Crystal & Space group & Method & Remark & Result \\
\hline
a-La–Hf–Sc–O (24.5 at.% La, 8.8 at.% Hf, 5 at.% Sc and 61.8 at.% O) & - & ML-r2SCAN with HSE06's shift & a learned potential made the glass; this method failed a lab check & estimated Tauc gap 5.22 eV \\
P-43m Cu3NbSe4(110) on Cmcm SrSn(001) & - & ML-r2SCAN+rVV10 & this method failed a lab check & work of separation per unit area 1.01 J m-2 \\
Si$_{6}$Tc$_{7}$U$_{4}$ & Im$\bar{3}$m, No. 229 & ML-DFT-r2SCAN & - & bare plasma frequency ω$_{pl}$ 2.27 eV \\
Ba$_{2}$BrH$_{2}$IO$_{2}$ & P3m1, No. 156 & ML-DFT-r2SCAN & - & total (electronic + ionic) dielectric constant 7.7 \\
GaSrZn$_{2}$ & P6$_{3}$/mmc, No. 194 & ML-DFT-r2SCAN & - & shear modulus G 29.5 GPa \\
Tl3Co(NO2)6 & P1 & ML-r2SCAN+U & - & shear modulus G 8.5 GPa \\
amorphous Ge80Cr13Ga7 oxide & - & ML-r2SCAN+rVV10 & a learned potential made the glass & mass per unit volume 3.73 g/cc \\
NiTaB metallic glass (atomic ratio Ni:Ta:B = 95:3:2) & - & ML-DFT-r2SCAN & a learned potential made the glass & mass per unit volume 9.43 g/cc \\
R$\bar{3}$m RbNdS$_{2}$(0001)/P4/mmm MnPd(110) stack & - & ML-r2SCAN+rVV10 & this method failed a lab check & work of separation per unit area 0.31 J m-2 \\
C$_{4}$Mo$_{2}$Ti$_{3}$Zr$_{4}$ & I2$_{1}$3, No. 199 & ML-DFT-PBEsol & - & heat of formation -0.59 eV per atom \\
ClInO$_{3}$S & Pbca, No. 61 & ML-r2SCAN+rVV10 & - & effective mass of a hole (m*$_{h}$) 4.7 m0 \\
P6$_{3}$/mmc Ti$_{2}$InN(0001) contact on Fm$\bar{3}$m Na$_{2}$O(111) & - & ML-r2SCAN+rVV10 with HSE06 band edges & this method failed a lab check & n-type barrier height 2.46 eV \\